Estimated by a model fitted to DFT

Within surrogate r2SCAN+rVV10, Nb$_{4}$N$_{5}$(100) [I4/m] on top of Mo$_{2}$GaC(0001) [P6$_{3}$/mmc] is found to have a work of separation of 3.62 J m-2.